Neural-network predictions for real and hypothetical materials (not calculations)

crystal & functional & interface energy [J/m²] \\
\hline
TaB2 on top of 6H-SiC(0001) & ML-r2SCAN & 1.32 \\
Ti2Ga3 on top of 4H-SiC(000-1) & ML-r2SCAN & 1.64 \\
Ti on top of Ga2AsSb(001) & ML-r2SCAN & -0.82 \\
CoGa on top of ZnO(10-10) & ML-r2SCAN & 1.06 \\
Nb3Pt on Si(110) & ML-r2SCAN & 0.26 \\
TiP on ZnSe(110) & ML-r2SCAN & 0.96 \\
V3Sn on top of Si(110) & ML-r2SCAN & 0.26 \\
MoNi4 on top of 4H-SiC(000-1) & ML-r2SCAN & 1.22 \\
IrSn on diamond(001) & ML-r2SCAN & 4.23 \\
Ta2Co on top of ZnO(000-1) & ML-r2SCAN & -1.92 \\
Ga on top of 4H-SiC(000-1) & ML-r2SCAN & 1.41 \\
TaRh3 on top of Si(100), with P segregation & ML-r2SCAN & -0.49 \\
ZrSi on β-Ga2O3(100) & ML-r2SCAN & -1.94 \\
SrSi on top of GaP(100) & ML-r2SCAN & -0.34 \\
Ni4B3 on top of c-BN(001) & ML-r2SCAN & 4.02 \\
Ta3Sb on top of Ge(110) & ML-r2SCAN & 0.88 \\
TaV2 on top of Si(100) & ML-r2SCAN & 0.16 \\
V3B2 on top of ZnO(0001) & ML-r2SCAN & -0.67 \\
IrGa on top of InGaAs2(001) & ML-r2SCAN & 0.78 \\
Nb on top of diamond(111) & ML-r2SCAN & 2.57 \\
YAu on top of CdS(10-10) & ML-r2SCAN & -1.63 \\
Zr2Si on BeTe(110) & ML-r2SCAN & 0.67 \\
TiRu on top of diamond(100) & ML-r2SCAN & 3.78 \\
AuAl2 on BP(001) & ML-r2SCAN & 1.28 \\